Estimated by a model fitted to DFT

[surrogate r2SCAN+rVV10] rhombohedral Ga2O3(0001) on a PbF2(111) substrate: work of separation = 1.32 J m-2
[surrogate r2SCAN+rVV10] ScNi2(110) on a RbCl(110) substrate (remark: this method failed a lab check: work of separation): work of separation = 0.8 J m-2
[surrogate r2SCAN+rVV10] Ta(100) on a Ba2ZnN2(001) substrate (remark: this method failed a lab check: work of separation): work of separation = 1.98 J m-2
[surrogate r2SCAN+rVV10] Mg(0001) on a SrN6(011) substrate (remark: this method failed a lab check: work of separation): work of separation = 0.36 J m-2
[surrogate r2SCAN+rVV10] ZrTe2(0001) on a Ge(110) substrate (remark: this method failed a lab check: work of separation): work of separation = 0.38 J m-2
[surrogate r2SCAN+rVV10] Fd-3m YPt2(111) on Fm-3m Rb2Se(111) (remark: this method failed a lab check: work of separation): work of separation = 1.19 J m-2
[surrogate r2SCAN+rVV10] Ti(10-10) on a RuAl(110) substrate: work of separation = 4.56 J m-2
[surrogate r2SCAN+rVV10] Cd(0001) on a Ti5Al2C3(0001) substrate: work of separation = 3.18 J m-2
[surrogate r2SCAN+rVV10] WSi2(101) on a CaMoO4(101) substrate (remark: this method failed a lab check: work of separation): work of separation = 0.8 J m-2
[surrogate r2SCAN+rVV10] CoSi(110) on an Ir(110) substrate: work of separation = 4.51 J m-2
[surrogate r2SCAN+rVV10] TiW(100) [bcc (100)] on a Nb4O5(100) substrate: work of separation = 4.3 J m-2
[surrogate r2SCAN+rVV10] InGaSb2(112) [zincblende (110)] on a MgF2(100) substrate: work of separation = 0.34 J m-2
[surrogate r2SCAN+rVV10] Zr5Ge3(0001) on a MnPt(110) substrate: work of separation = 3.51 J m-2
[surrogate r2SCAN+rVV10] Yb3Si5(10-11) on a SrGa4(101) substrate: work of separation = 1.81 J m-2
[surrogate r2SCAN+rVV10] CuInSe2(101) on a tetragonal GeO2(110) substrate: work of separation = 0.89 J m-2
[surrogate r2SCAN+rVV10] P63/mmc WSe2(0001) on F-43m GaSb(111)B: work of separation = 0.29 J m-2
[surrogate r2SCAN+rVV10] LaZn(110) on a PrOCl(001) substrate (remark: this method failed a lab check: work of separation): work of separation = 0.53 J m-2
[surrogate r2SCAN+rVV10] Zr5Te4(110) on a NdSF(001) substrate (remark: this method failed a lab check: work of separation): work of separation = 0.87 J m-2
[surrogate r2SCAN+rVV10] ZrRh3(111) on a SiO2(101) [P41212] substrate (remark: this method failed a lab check: work of separation): work of separation = 2.79 J m-2
[surrogate r2SCAN+rVV10] BaPd(010) on a MnSb(10-10) substrate: work of separation = 1.23 J m-2
[surrogate r2SCAN+rVV10] Mo2GaC(10-10) on a CuInO2(01-12) substrate (remark: this method failed a lab check: work of separation): work of separation = 1.05 J m-2
[surrogate r2SCAN+rVV10] Ni3Ge(110) on a NiS(11-20) substrate: work of separation = 2.99 J m-2
[surrogate r2SCAN+rVV10] P6/mmm BaAg5(11-21) on Cmcm HfSi2(001): work of separation = 1.8 J m-2
[surrogate r2SCAN+rVV10] Pt(001) on B-ended ZrB2(0001) (aluminium diboride structure) (remark: this method has passed no lab check, and failed one on pairs that react): work of separation = 5.03 J m-2